Estimated by a model fitted to DFT

fcc Pb (110) on chalcopyrite CuBS2 (101) was studied in surrogate r2SCAN+rVV10 (remark: this method failed a lab check: work of separation), where its ideal work of separation (W_sep) equals 0.85 J m-2.
tetragonal Ga2AsP (100) [zincblende (110)] on hexagonal ZnO (11-20) was studied in surrogate r2SCAN+rVV10, where its ideal work of separation (W_sep) equals 1.21 J m-2.
cubic ScNiBi (100) on cubic SnF3 (100) was studied in surrogate r2SCAN+rVV10, where its ideal work of separation (W_sep) equals 1 J m-2.
Within surrogate r2SCAN+rVV10, P4/mmm TaRu(111) on R-3m KErS2(10-14) (remark: this method failed a lab check: work of separation) is found to have an ideal work of separation (W_sep) of 1.68 J m-2.
Cmcm NbB(010) on P63/mmc Al5C3N(0001) was studied in surrogate r2SCAN+rVV10 (remark: this method failed a lab check: work of separation), where its ideal work of separation (W_sep) equals 2.27 J m-2.
Pm-3n Nb3Pt(110) on Fm-3m YB12(110) was studied in surrogate r2SCAN+rVV10, where its ideal work of separation (W_sep) equals 5.2 J m-2.
Within surrogate r2SCAN+rVV10, SiO2 (101) (I-42d) on palmierite-type Ba3P2O8 (0001) is found to have an ideal work of separation (W_sep) of 0.55 J m-2.
hexagonal WC (10-10) on δ-ZnCl2 (010) was studied in surrogate r2SCAN+rVV10 (remark: this method failed a lab check: work of separation), where its ideal work of separation (W_sep) equals 0.59 J m-2.